Predictions of a model fitted to DFT (not simulated directly):

ML-HSE gives substitutional lithium on the calcium site in Ca3In2Si3O12 in No. 230 (remark: further charges may be stable) a transition level above valence band (0/-1) of 0.95 eV. ML-r2SCAN+D3 gives amorphous Ge45Te22Se33 (remark: a learned potential made the glass) an estimated gap without tail states of 1.25 eV. ML-r2SCAN+rVV10 gives LiMgIn3P4 in No. 23 (at 300 kelvin) an isotopically pure lattice thermal conductivity of 11.6 W/(m K). ML-r²SCAN predicts that Mo/Fe site exchange in MoFeSi in No. 189 (charge: 0) has an energy to exchange two nearby atoms of 0.86 eV.